Estimated by a model fitted to DFT

Task: estimate the ML-predicted HSE06 result for substitutional Cl on the O site paired with the Cr interstitial in monoclinic zirconia.
Answer: binding energy of the complex ((Cl_O–Cr_i)[0] from Cl_O[+1] + Cr_i[-1], positive if bound) 0.57 eV

Q: What does ML-estimated HSE06 give for substitutional Ta on the Hf site paired with the Li interstitial in monoclinic hafnium oxide [P21/c]?
A: The binding energy of the complex ((Ta_Hf–Li_i)[0] from Ta_Hf[-1] + Li_i[+1], positive if bound) is 0.57 eV.

Task: estimate the ML-HSE06 result for Mg at a substitutional site paired with the Li interstitial in diamond cubic silicon [Fd-3m].
Answer: binding energy of the complex (neutral pair from neutral constituents, positive if bound) 1.55 eV

Task: estimate the surrogate HSE06 result for substitutional Ta on the Mo site paired with the F interstitial in molybdenite (molybdenum disulfide) [P63/mmc].
Answer: binding energy of the complex ((Ta_Mo–F_i)[-2] from Ta_Mo[-1] + F_i[-1], positive if bound) -0.32 eV

Task: estimate the ML-HSE06 result for substitutional Ag on the Zn site paired with substitutional La on the Zn site in zincite (zinc oxide).
Answer: binding energy of the complex (neutral pair from neutral constituents, positive if bound) 1.94 eV

Task: estimate the ML-estimated HSE06 result for As on Ge's site next to interstitial Cl in diamond-cubic Ge [Fd-3m].
Answer: binding energy of the complex (neutral pair from neutral constituents, positive if bound) 0.62 eV

Q: What does surrogate HSE06 give for substitutional Si on the As site paired with the Cl interstitial in cubic boron arsenide [F-43m]?
A: The binding energy of the complex (neutral pair from neutral constituents, positive if bound) is 2.05 eV.

Q: What does ML-HSE06 give for substitutional Li on the Mg site paired with the Be interstitial in magnesium oxide [Fm-3m]?
A: The binding energy of the complex ((Li_Mg–Be_i)[+1] from Li_Mg[-1] + Be_i[+2], positive if bound) is 1.67 eV.

Q: What does ML-HSE06 give for Na at a substitutional site paired with Sb at a substitutional site in carbon [Fd-3m]?
A: The binding energy of the complex (neutral pair from neutral constituents, positive if bound) is 8.53 eV.

Task: estimate the estimated HSE06 result for substitutional Al on the Zr site paired with substitutional Sr on the Hf site in HZO [Pc] (ordered alloy structure).
Answer: binding energy of the complex ((Al_Zr–Sr_Hf)[0] from Al_Zr[0] + Sr_Hf[0], positive if bound) 1.35 eV

Q: What does ML-predicted HSE06 give for substitutional Mg on the In site paired with substitutional Y on the In site in IGZO [P2/m] (ordered alloy structure)?
A: The binding energy of the complex ((Mg_In–Y_In)[0] from Mg_In[0] + Y_In[0], positive if bound) is 0.13 eV.

Q: What does ML-HSE06 give for substitutional Be on the Cu site paired with substitutional Si on the Cu site in cuprous oxide [Pn-3m]?
A: The binding energy of the complex (Fermi energy at the conduction band edge, positive if bound) is 0.33 eV.

Task: estimate the ML-HSE06 result for substitutional B on the Ga site paired with substitutional Lu on the Ga site in hexagonal gallium nitride.
Answer: binding energy of the complex ((B_Ga–Lu_Ga)[0] from B_Ga[0] + Lu_Ga[0], positive if bound) 0.3 eV

Task: estimate the ML-estimated HSE06 result for substitutional Zr on the Si site paired with the Cr interstitial in α-quartz silica.
Answer: binding energy of the complex (neutral pair from neutral constituents, positive if bound) 0.64 eV

Q: What does surrogate HSE06 give for substitutional Ge on the La site paired with substitutional In on the Al site in rhombohedral perovskite lanthanum aluminate?
A: The binding energy of the complex ((Ge_La–In_Al)[+2] from Ge_La[+1] + In_Al[+1], positive if bound) is 0.36 eV.

Task: estimate the estimated HSE06 result for Ga on P's site next to Mg on In's site in zinc-blende InP [F-43m].
Answer: binding energy of the complex ((Ga_P–Mg_In)[+3] from Ga_P[+4] + Mg_In[-1], positive if bound) 1.7 eV